ML estimates for possibly hypothetical materials.

We ran ML-r²SCAN with HSE06 band edges on a FeGe/InGaP2(110) stack (remark: this method failed a lab check) and found that its electron barrier is 0.8 eV. We ran ML-r²SCAN with HSE06's shift on amorphous Ga0.64P0.36O1.86 (remark: a learned potential made the glass; this method failed a lab check) and found that its estimated Tauc gap is 4.8 eV. When CsScP2S7 [C2] is calculated with ML-HSE06 hybrid DFT, the estimated band gap is 3.2 eV. When orthorhombic BaCu2Se2(001) on top of cubic Si(100), fit 4 is calculated with ML-r²SCAN+rVV10 with HSE06 band edges, the valence offset (film less substrate) is -0.2 eV. We ran ML-r²SCAN, quasi-harmonic to first order on Ti3Mo2B3N2 [P6_3/mmc] and found that its mean linear thermal expansion at 300 K by r2SCAN is 6 10⁻⁶/K. We ran ML-r2SCAN meta-GGA on Mn at infinite dilution in Hf (hafnium metal) [P6_3/mmc] and found that its heat of solution from its element is 0.4 eV. We ran ML-r2SCAN meta-GGA on amorphous Zr0.77Ti0.17La0.06O1.97 (remark: a learned potential made the glass) and found that its static dielectric constant is 25. We ran ML-r²SCAN+rVV10 on amorphous B39H40O5Si16 (1.690 g/cc) (remark: a learned potential made the glass) and found that its Young's modulus is 57 GPa.